compound	method	remark	result
amorphous GaYO₃/GaSb interface	ML-r²SCAN with hybrid band edges	a learned potential made the glass; this method failed a lab check	conduction-band offset ΔEc (GaYO₃ relative to GaSb) 1.29 eV
amorphous Hf₀.₇Y₀.₃O₁.₈₅/Si interface	ML-r²SCAN with hybrid band edges	a learned potential made the glass; this method failed a lab check	conduction-band offset ΔEc (Hf₀.₇Y₀.₃O₁.₈₅ relative to Si) 1.60 eV
amorphous Al₀.₇Ta₀.₃O₁.₈/InP interface	ML-r²SCAN with hybrid band edges	a learned potential made the glass; this method failed a lab check	conduction-band offset ΔEc (Al₀.₇Ta₀.₃O₁.₈ relative to InP) 2.63 eV
amorphous Si0.6Ba0.4O1.6 on Si	ML-r²SCAN with hybrid band edges	a learned potential made the glass; this method failed a lab check	conduction-band offset ΔEc (Si₀.₆Ba₀.₄O₁.₆ relative to Si) 2.07 eV
amorphous Ti0.8Al0.2O1.9 on GaN	ML-r²SCAN with hybrid band edges	a learned potential made the glass; this method failed a lab check	conduction-band offset ΔEc (Ti₀.₈Al₀.₂O₁.₉ relative to GaN) 0.81 eV
amorphous Ti₀.₉Al₀.₁O₁.₉₅/ML MoSe₂ interface	ML-r²SCAN with hybrid band edges	a learned potential made the glass; this method failed a lab check	conduction-band offset ΔEc (Ti₀.₉Al₀.₁O₁.₉₅ relative to MoSe₂) 0.05 eV
amorphous Al₀.₅Zn₀.₅O₀.₃₃N₀.₇₈/GaN interface	ML-r²SCAN with hybrid band edges	a learned potential made the glass; this method failed a lab check	conduction-band offset ΔEc (Al₀.₅Zn₀.₅O₀.₃₃N₀.₇₈ relative to GaN) 0.37 eV
amorphous Al0.7P0.3O1.54N0.17 on monolayer WSe2	ML-r²SCAN with hybrid band edges	a learned potential made the glass; this method failed a lab check	conduction-band offset ΔEc (Al₀.₇P₀.₃O₁.₅₄N₀.₁₇ relative to WSe₂) 1.66 eV
amorphous Ca₂La₂O₅/4H-SiC interface	ML-r²SCAN with hybrid band edges	a learned potential made the glass; this method failed a lab check	conduction-band offset ΔEc (Ca₂La₂O₅ relative to 4H-SiC) -0.30 eV
amorphous Tb₀.₇Ta₀.₃O₁.₅₄N₀.₁₇/GaN interface	ML-r²SCAN with hybrid band edges	a learned potential made the glass; this method failed a lab check; 4f levels left out	conduction-band offset ΔEc (Tb₀.₇Ta₀.₃O₁.₅₄N₀.₁₇ relative to GaN) 1.47 eV
amorphous GeN₀.₅₂O₁.₂₂/GaN interface	ML-r²SCAN with hybrid band edges	a learned potential made the glass; this method failed a lab check	conduction-band offset ΔEc (Ge₁O₁.₂₂N₀.₅₂ relative to GaN) 0.66 eV
amorphous Ti₀.₇Ta₀.₃O₁.₅₆N₀.₃₉/ML MoSe₂ interface	ML-r²SCAN with hybrid band edges	a learned potential made the glass; this method failed a lab check	conduction-band offset ΔEc (Ti₀.₇Ta₀.₃O₁.₅₆N₀.₃₉ relative to MoSe₂) 0.06 eV
amorphous Si0.6La0.4O1.8 on InP	ML-r²SCAN with hybrid band edges	a learned potential made the glass; this method failed a lab check	conduction-band offset ΔEc (Si₀.₆La₀.₄O₁.₈ relative to InP) 3.57 eV
amorphous CaHfO₃/ML MoS₂ interface	ML-r²SCAN with hybrid band edges	a learned potential made the glass; this method failed a lab check	conduction-band offset ΔEc (CaHfO₃ relative to MoS₂) 3.38 eV
amorphous Y₀.₅Sn₀.₅O₁.₀₇N₀.₄₆/4H-SiC interface	ML-r²SCAN with hybrid band edges	a learned potential made the glass; this method failed a lab check	conduction-band offset ΔEc (Y₀.₅Sn₀.₅O₁.₀₇N₀.₄₆ relative to 4H-SiC) -1.29 eV
amorphous Hf₀.₉Sc₀.₁O₁.₉₅/4H-SiC interface	ML-r²SCAN with hybrid band edges	a learned potential made the glass; this method failed a lab check	conduction-band offset ΔEc (Hf₀.₉Sc₀.₁O₁.₉₅ relative to 4H-SiC) 0.86 eV
amorphous Si₂Ta₂O₉/ML MoSe₂ interface	ML-r²SCAN with hybrid band edges	a learned potential made the glass; this method failed a lab check	conduction-band offset ΔEc (Si₂Ta₂O₉ relative to MoSe₂) 0.94 eV
amorphous Y₀.₇Pr₀.₃O₁.₅/GaN interface	ML-r²SCAN with hybrid band edges	a learned potential made the glass; this method failed a lab check; 4f levels left out	conduction-band offset ΔEc (Y₀.₇Pr₀.₃O₁.₅ relative to GaN) 1.41 eV
amorphous Pr₂O₃/Si interface	ML-r²SCAN with hybrid band edges	a learned potential made the glass; this method failed a lab check; 4f levels left out	conduction-band offset ΔEc (Pr₂O₃ relative to Si) 1.59 eV
amorphous Y₀.₅Si₀.₅O₁.₀₇N₀.₄₆/InSb interface	ML-r²SCAN with hybrid band edges	a learned potential made the glass; this method failed a lab check	conduction-band offset ΔEc (Y₀.₅Si₀.₅O₁.₀₇N₀.₄₆ relative to InSb) 3.38 eV
amorphous Sn₀.₆B₀.₄O₁.₅/Si interface	ML-r²SCAN with hybrid band edges	a learned potential made the glass; this method failed a lab check	conduction-band offset ΔEc (Sn₀.₆B₀.₄O₁.₅ relative to Si) -0.34 eV
amorphous Y0.5Be0.5O1.07N0.12 on GaN	ML-r²SCAN with hybrid band edges	a learned potential made the glass; this method failed a lab check	conduction-band offset ΔEc (Y₀.₅Be₀.₅O₁.₀₇N₀.₁₂ relative to GaN) 1.71 eV
amorphous Pr₂O₃/InGaAs₂ interface	ML-r²SCAN with hybrid band edges, after melting in r²SCAN	this method failed a lab check; 4f levels left out	conduction-band offset ΔEc (Pr₂O₃ relative to InGaAs₂) 2.48 eV
amorphous Nb₂O₅/Si interface	ML-r²SCAN with hybrid band edges	a learned potential made the glass; this method failed a lab check	conduction-band offset ΔEc (Nb₂O₅ relative to Si) 0.17 eV